According to ML-r2SCAN meta-GGA, the crystalline AgPt–ZrO₂ interface (remark: a learned potential made the glass; this method failed a lab check) has an effective workfunction Φ_eff of 4.8 eV.